| compound | space group | system | theory | remark | result |
|---|---|---|---|---|---|
| Nb$_5$B$_3$ (041) surface | Cmcm | - | ML-r2SCAN meta-GGA | - | surface energy 3.08 J/m² |
| PbTiO$_3$/K$_{0.5}$Na$_{0.5}$NbO$_3$ heterojunction grown on SrTiO$_3$(001) | - | - | an ML model of a dielectric-dependent hybrid with spin–orbit coupling | this method failed a lab check | hole barrier from the first layer into the second 1.16 eV |
| InGaAs (56.25% In)/InAsP (56.25% P) heterojunction grown on InP(001) | - | - | ML-HSE06 with spin–orbit coupling | this method failed a lab check | hole barrier from the first layer into the second 0.17 eV |
| HfPt6In | Fm-3m | (111) surface | ML-RPBE | - | adsorption energy of H by RPBE -0.54 eV |
| Nb4RuC2Sb | P-6m2 | - | ML-r2SCAN meta-GGA | - | plasma frequency 3.87 eV |
| BaSr$_2$Ca$_{12}$Te$_{15}$ | I$\bar{4}$m2 | - | ML-r2SCAN+rVV10 | - | estimated band gap 1.94 eV |
| Ba$_6$Zr$_6$Ta$_3$Fe$_{15}$B$_{10}$ | P3m1 | - | ML-r2SCAN meta-GGA | without LO-TO splitting | highest zone-center phonon 641 cm⁻¹ |
| Fm-3m NaCl(100) on R-3m TlSbTe2(10-14) | - | - | ML-r2SCAN+rVV10 with HSE06 band edges | - | valence offset (film less substrate) -3.41 eV |